Machine-learning estimates, not calculations

compound; space group; case; functional; remark; result
alpha-Al2O3; R-3c; Ta on Al's site next to interstitial Cu; ML-predicted HSE06 hybrid DFT; shallow levels aren't counted; (+1/0) CTL above the VBM 6.58 eV
C; Fd-3m; N–Re defect pair (N_C–Re_C); estimated HSE06 hybrid DFT; -; binding energy for N_C[+1] + Re_C[+1] ⇌ (N_C-Re_C)[+2] (isolated defects minus complex) 1.42 eV
m-ZrO2; -; W–Li defect pair (W_Zr–Li_i); ML-HSE06 hybrid DFT; -; binding energy for neutral pair from neutral constituents (isolated defects minus complex) 0.75 eV
4H-SiC; P63mc; Si on C's site next to interstitial K; ML-HSE06 hybrid DFT; shallow levels aren't counted; (+2/+1) CTL below the CBM 3.13 eV
beta-Ga2O3; C2/m; S–F defect pair (S_O–F_i); ML-HSE06 hybrid DFT; -; binding energy for Fermi energy at mid-gap (isolated defects minus complex) 0.83 eV
zinc blende InP; F-43m; Ga–Mn defect pair (Ga_P–Mn_i); ML-predicted HSE06 hybrid DFT; shallow levels aren't counted; (+2/+1) CTL above the VBM 0.22 eV
HfZrO4; Pc; C on Hf's site next to Si on Zr's site, an ordered alloy; estimated HSE06 hybrid DFT; shallow levels aren't counted; (-4/-5) CTL below the CBM 0.26 eV
monoclinic HfO2; P2_1/c; In–Nb defect pair (In_Hf–Nb_Hf); ML-HSE06 hybrid DFT; shallow levels aren't counted; (-1/-2) CTL above the VBM 4.74 eV